These calculated values have been blurred a little, so none is exact

- ferroelectric orthorhombic hafnium oxide, F_O–C_O pair: approximate HSE06 hybrid DFT (remark: the host may rearrange around C_O–F_O(+5); C_O–F_O(+5) may not be converged) transition level above valence band (+5/+4) 2.34 eV
- alpha-alumina (R-3c, #167), Cu_i–Ca_Al pair: approximate HSE06 hybrid DFT transition level above valence band (+1/0) 3.16 eV